Surrogate-model predictions

[ML-estimated r²SCAN+rVV10] Pm-3m YAg(110) on P-421c Pd4S(100): work of separation = 3.76 J/m²
[ML-estimated r²SCAN+rVV10] V2C(010)/TbHg(111): work of separation = 3.36 J/m²
[ML-estimated r²SCAN+rVV10] P63/mmc Nb4AlC3(0001) on R-3m LiRhO2(0001) (remark: this method failed a lab check: work of separation): work of separation = 1.89 J/m²
[ML-estimated r²SCAN+rVV10] Nb2GaC(0001)/Co2FeAl(110): work of separation = 4.93 J/m²
[ML-estimated r²SCAN+rVV10] cubic ZnS(110)/MgSe2(110): work of separation = 0.62 J/m²
[ML-estimated r²SCAN+rVV10] Zr(0001)/TbMg(100): work of separation = 2.67 J/m²
[ML-estimated r²SCAN+rVV10] TlSbTe2(0001)/La3TaO7(110): work of separation = 0.8 J/m²
[ML-estimated r²SCAN+rVV10] MgBr2(0001)/SnTe(111): work of separation = 0.16 J/m²
[ML-estimated r²SCAN+rVV10] Nb2Se3(10-1)/t-HfO2(100) (remark: this method failed a lab check: work of separation): work of separation = 0.82 J/m²
[ML-estimated r²SCAN+rVV10] anatase-type TiO2(001) covered by Be(0001) (remark: this method failed a lab check: a work of adhesion's change between two substrates): work of separation = 1.31 J/m²
[ML-estimated r²SCAN+rVV10] K2HgO2(001)/cubic LaAlO3(110): work of separation = 0.34 J/m²
[ML-estimated r²SCAN+rVV10] MoGe2(001)/BPO4(100) (remark: this method failed a lab check: work of separation): work of separation = 0.54 J/m²
[ML-estimated r²SCAN+rVV10] HfW2(110)/TlErS2(0001) (remark: this method failed a lab check: work of separation): work of separation = 1.54 J/m²
[ML-estimated r²SCAN+rVV10] VC(001) covered by W(110) (remark: this method has passed no lab check, and failed one on pairs that react): work of separation = 4.26 J/m²
[ML-estimated r²SCAN+rVV10] CuAu3(111)/trigonal SiO2(10-10) (remark: this method failed a lab check: work of separation): work of separation = 1.65 J/m²
[ML-estimated r²SCAN+rVV10] cubic CdSe(100)/Ba2ZnN2(101): work of separation = 0.98 J/m²